# Predictions of a model fitted to DFT for possibly hypothetical materials (not calculations)

ML-DFT-r2SCAN run on Sr₃Mg₂V₉ in Immm finished: smallest principal value of unscreened ħω_p = 1.29 eV
ML-r²SCAN+U run on Y₂MnIrO₆ in Pm finished: energy separation to the next conduction band of the same spin = 0.67 eV